Machine-learning estimates, not calculations

| Compound | Method | Remark | W_sep [J/m^2] |
|---|---|---|---|
| monoclinic MoO₂(010)/cubic Ir(111) | surrogate r2SCAN+rVV10 | - | 2.32 |
| tetragonal Cu₂ZnSiTe₄(110)/cubic LiZnP(110) | surrogate r2SCAN+rVV10 | - | 0.83 |
| monoclinic Cu₆Sn₅(100)/cubic Ti₃AlN(110) | surrogate r2SCAN+rVV10 | - | 3.43 |
| Im-3m Na(110) on Fd-3m C(100) | surrogate r2SCAN+rVV10 | this method failed a lab check: work of separation | 1.48 |
| cubic ScSe(100)/cubic Al(100) | surrogate r2SCAN+rVV10 | - | 1.5 |
| cubic Ir(110)/cubic Au(111) | surrogate r2SCAN+rVV10 | - | 3.25 |
| tetragonal V₅Si₃(100)/tetragonal BaZrN₂(001) | surrogate r2SCAN+rVV10 | this method failed a lab check: work of separation | 1.82 |
| rhombohedral PtCoO₂(0001)/cubic Ir(111) | surrogate r2SCAN+rVV10 | - | 5.98 |